Machine-learning estimates, not calculations

crystal & case & method & remark & E(1+/1-) - E_VBM [eV] \\
\hline
hexagonal boron nitride & hafnium–beryllium defect pair (Hf(B)–Be(i)) & ML-estimated hybrid DFT (HSE06) & shallow levels aren't counted & 4.62 \\